Estimates, from a fitted model

Columns: ML-estimated formation enthalpy per atom [eV/atom]; ML-estimated volume per atom [Å³]; ML-estimated thermal conductivity [W m⁻¹ K⁻¹]; ML-estimated highest Γ-point phonon frequency [cm⁻¹]
Rb₈GeS₆ = -1.26, 32.9, 0.72, 340
Nd2Ni2O5 = -2.61, 11.94, 3.28, 650
SnCdAg₂Se₄ = -0.38, 27.4, 0.80, 230
Pt₁₇Sn₄ (space group #216) = -0.32, 15.85, 13.3, 180
Ca₂C = -0.19, 22.7, 5.8, 380
Al₂Li₅Na₃Cl₁₄ = -2.06, 21.4, 0.93, 440
AsI₅ = -0.06, 41.5, 0.64, 240
Co2C2 = 0.11, 8.18, 14.6, 840
SmYSi = -0.73, 26.0, 4.66, 250
NaYBr4 = -2.05, 32.4, 0.88, 210
AlPr₃O₆ = -3.68, 14.75, 2.56, 710
Ti₂Te₄P₃ = -0.60, 23.3, 2.19, 390
Au₂Eu = -0.75, 23.2, 24.5, 130
SbBi = -0.03, 33.1, 10.5, 120
Mn₃Ce₂Ge₄ = -0.60, 18.63, 2.49, 270
MnGe6 = 0.01, 17.84, 10.1, 280
CoNdS₃ = -1.44, 18.50, 1.89, 360
Co₃CsTe₅ = -0.36, 27.6, 2.93, 250
Br₂O₅ (bromine pentoxide) = 0.03, 15.94, 2.19, 890
NdK₅I₆Cl₂ = -1.86, 40.1, 0.53, 190
MoMg₂ = 0.09, 18.89, 18.8, 330
Cr1.34Cd0.7Se3 = -0.72, 22.2, 2.97, 290
ZrSe₁.₈₁S₀.₁₅ = -1.53, 24.8, 4.12, 290
PbFeSi₂O₆ = -2.43, 12.29, 2.34, 1100
ZnBa = -0.20, 34.8, 19.6, 94
S₃Hg₃Zn = -0.33, 23.3, 0.485, 340
FeTlS₃ = -0.42, 22.5, 1.74, 420
Y₄Ca₃O₉ = -3.65, 14.54, 3.07, 660
Nb₃Au₀.₄Ni₀.₆ (space group #223) = -0.12, 16.84, 8.7, 280
Ca₂CN₂Cl₂ = -1.69, 18.95, 3.96, 1700
LiHg2 = -0.33, 19.82, 39.1, 210
NiCs₂I₄ = -1.10, 46.3, 0.51, 210